YSbGa4 (Immm) by ML-r2SCAN meta-GGA → estimated band gap E<sub>g</sub> 0.00 eV
BaGa<sub>3</sub>Si<sub>2</sub>Ru<sub>9</sub>Au<sub>2</sub> (Fddd) by ML-r2SCAN meta-GGA → estimated band gap E<sub>g</sub> 0.00 eV
Ba<sub>3</sub>FeTaO<sub>7</sub> (I4mm) by ML-r2SCAN+U and HSE06 → static k value 30.5
Y6ScIn3 (P21/m) by ML-r2SCAN meta-GGA → intraband plasma energy at the r2SCAN level 1.42 eV
tetragonal MgCoGaTe4 (I-4) by ML-r2SCAN and r2SCAN+rVV10 → electronic dielectric constant 9.7
CoSi<sub>2</sub>/InGaP<sub>2</sub> (001) by ML-r2SCAN meta-GGA → interfacial energy σ 1.39 J/m^2
chromium in cobalt at 500 K by ML-r2SCAN meta-GGA → free energy change per solute atom on segregation from the bulk to grain boundaries -0.21 eV
Ti<sub>5</sub>ZrGe (Cm) by ML-r2SCAN meta-GGA → shear modulus 52 GPa
LaAuCd (Pnma), Cd–Au antisite pair, charge: 0 by ML-r2SCAN meta-GGA → site-exchange energy for two neighboring atoms 0.61 eV
triclinic Bi2CrMg3Rb2KBr18 (P-1) by ML-HSE06 hybrid DFT → estimated band gap E<sub>g</sub> 3.06 eV
CaAu<sub>2</sub>O<sub>4</sub> (I4<sub>1</sub>/amd) by ML-r2SCAN+U → electron effective mass m* 1.25 m_0
GeSe (P21/c), (010) surface by ML-r2SCAN meta-GGA → surface formation energy 0.15 J/m^2